These calculated values have been blurred a little, so none is exact

formula & case & functional & binding energy of the neutral pair [eV] \\
\hline
monoclinic HfO2 & Zr occupying one Hf site directly beside one Ta atom in place of a host Hf atom & approximate HSE06 & -0.27 \\